These calculated values have been blurred a little, so none is exact

Crystal & Symmetry & Case & Method & Remark & Result \\
\hline
HfO2 & - & interstitial Na atoms carrying total charge +1, polar orthorhombic & approximate r2SCAN & 2 of the search's elastic bands or relaxations gave no result, which could hide a lower path & migration barrier (along [0 0 1]) 1.83 eV \\
hexagonal GaN & - & P at a N site beside Li in place of one Ga atom & approximate HSE06 & Li_Ga–P_N(+2) can rearrange into a lower defect; Li_Ga–P_N can rearrange into a lower defect & binding energy associated with Li_Ga(+1) + P_N(+1) → Li_Ga–P_N(+2) 4.24 eV \\
4H-SiC & - & complex of S on the C sublattice and one C atom in an interstitial position at nearest-neighbour separation & approximate HSE06 & S_C–C_i(+3) is lower with its parts further apart; the host may rearrange around S_C–C_i(+3); S_C–C_i(+2) is lower with its parts further apart & energy of the +3/+2 transition below the conduction band bottom 2.42 eV \\
quartz (SiO2) & P3221 & Mg_Si-F_i pair & approximate HSE06 & Mg_Si–F_i can rearrange into a lower defect; F_i can rearrange into a lower defect & charge-conserving binding energy for Mg_Si(-1) + F_i(-1) → Mg_Si–F_i(-2) 0.46 eV \\